Cd3 O15 Sn2 Ti4 (No. 2)
functional: ML-r2SCAN meta-GGA
isotopically pure average lattice thermal conductivity at 300 K (r2SCAN, BTE): 2.64 W/(m·K)

O25 S3 Te1 Ti7 (No. 1), at 300 K
functional: ML-r2SCAN meta-GGA
lattice thermal conductivity without isotope scattering: 1.80 W/(m·K)

Hf1 Ra1 S3 (No. 62), temperature: 300
functional: ML-r2SCAN+rVV10
isotopically pure average lattice thermal conductivity at 300 K (r2SCAN, BTE): 1.79 W/(m·K)

Hf1 K2 O3 (No. 62), temperature: 300
functional: ML-r2SCAN meta-GGA
isotopically pure average lattice thermal conductivity at 300 K (r2SCAN, BTE): 1.81 W/(m·K)

Hg1 S4 Se4 Zn7 (No. 111), at 300 K
functional: ML-r2SCAN meta-GGA
lattice thermal conductivity without isotope scattering: 4.8 W/(m·K)

Ag1 Ba1 Er1 S3 (No. 12)
functional: ML-r2SCAN+rVV10
isotopically pure average lattice thermal conductivity at 300 K (r2SCAN, BTE): 1.42 W/(m·K)

Ba2VS4 (P21/m), at 300 K
functional: ML-r2SCAN+rVV10
lattice thermal conductivity without isotope scattering: 1.23 W/(m·K)

Cr2 Nb1 O6 (No. 1), at 300 K
functional: ML-r2SCAN+U
lattice thermal conductivity without isotope scattering: 11.1 W/(m·K)

Cd2 Cs2 Te3 (No. 92), at 300 K
functional: ML-r2SCAN+rVV10
lattice thermal conductivity without isotope scattering: 0.46 W/(m·K)

HfGe53 (F-43m)
functional: ML-r2SCAN+rVV10
isotopically pure average lattice thermal conductivity at 300 K (r2SCAN, BTE): 24.2 W/(m·K)

Ba1 Ca1 Ga4 O8 (No. 44), at 300 K
functional: ML-r2SCAN meta-GGA
lattice thermal conductivity without isotope scattering: 2.69 W/(m·K)

Au1 Ga1 Se1 (No. 14), at 300 K
functional: ML-r2SCAN meta-GGA
lattice thermal conductivity without isotope scattering: 7.0 W/(m·K)

As1 Hg1 Te1 (No. 92), temperature: 300
functional: ML-r2SCAN meta-GGA
isotopically pure average lattice thermal conductivity at 300 K (r2SCAN, BTE): 0.45 W/(m·K)

Cu1 Mg1 O6 Si2 (No. 15), at 300 K
functional: ML-r2SCAN meta-GGA
lattice thermal conductivity without isotope scattering: 7.7 W/(m·K)

Ge1 Ho2 O4 Se1 (No. 57), at 300 K
functional: ML-r2SCAN meta-GGA
lattice thermal conductivity without isotope scattering: 3.08 W/(m·K)

Br4 O1 Rb1 Ta1 (No. 5), at 300 K
functional: ML-r2SCAN+rVV10
lattice thermal conductivity without isotope scattering: 1.18 W/(m·K)